Machine-learning estimates, not calculations

Q: What does ML-predicted r²SCAN+rVV10 give for Imma BaAg2(011) on I4/mcm CuAl2(101)?
A: The work of separation per unit area is 1.6 J/m2.

Task: estimate the ML-predicted r²SCAN+rVV10 result for a film of fluorite-type NiSi₂ (110) on cubic GaN (110) (remark: this method failed a lab check: work of separation).
Answer: work of separation per unit area 2.1 J/m2

Task: estimate the ML-predicted r²SCAN+rVV10 result for C2/m Nb2Se(001) on Pm-3m SmRh(100).
Answer: work of separation per unit area 2.5 J/m2

Task: estimate the ML-predicted r²SCAN+rVV10 result for a film of hexagonal Ti₅Si₃ (101̄1) on hexagonal MgB₂ (101̄1).
Answer: work of separation per unit area 3.2 J/m2

Q: What does ML-predicted r²SCAN+rVV10 give for a film of zinc-blende AlSb (110) on cubic CdS (110)?
A: The work of separation per unit area is 1.4 J/m2.

Task: estimate the ML-predicted r²SCAN+rVV10 result for the Pt (001)/CaF₂ (111) interface (remark: this method failed a lab check: a work of adhesion's change between two substrates).
Answer: interface separation energy 0.5 J/m2

Q: What does ML-predicted r²SCAN+rVV10 give for I-4 Zr3Te(100) on P42/mnm GeO2(100) (remark: this method failed a lab check: work of separation)?
A: The work of separation per unit area is 2 J/m2.

Task: estimate the ML-predicted r²SCAN+rVV10 result for the Al (001)/WSi₂ (110) interface (remark: this method has passed no lab check, and failed one on pairs that react).
Answer: interface separation energy 2.7 J/m2

Q: What does ML-predicted r²SCAN+rVV10 give for a film of hexagonal LaGa₂ (0001) on monoclinic NdCuS₂ (001) (remark: this method failed a lab check: work of separation)?
A: The work of separation per unit area is 1.8 J/m2.

Q: What does ML-predicted r²SCAN+rVV10 give for the Cd (0001)/LaOCl (001) interface (remark: this method failed a lab check: a work of adhesion's change between two substrates)?
A: The interface separation energy is 0.3 J/m2.

Task: estimate the ML-predicted r²SCAN+rVV10 result for the Fe (110)/SrHfO₃ (001) interface (remark: this method failed a lab check: a work of adhesion's change between two substrates).
Answer: interface separation energy 1.7 J/m2

Q: What does ML-predicted r²SCAN+rVV10 give for a film of hexagonal Pd₂Si (0001) on hexagonal Ti₅Si₃ (0001)?
A: The work of separation per unit area is 3.7 J/m2.